ML-r2SCAN+rVV10 predicts that hexagonal BiAs2Pt6 (P6/mmm) has a Fermi-level density of states of 0.48 per eV per atom. ML-r2SCAN+U predicts that triclinic titanium niobium oxide (TiNb2O4) (P1) has a Fermi-level density of states of 0.11 per eV per atom.